Task: estimate the ML-r2SCAN+rVV10 result for amorphous Zr35Hf34Lu31 oxynitride with 5% N (remark: a learned potential made the glass).
Answer: formation energy -3.6 eV/atom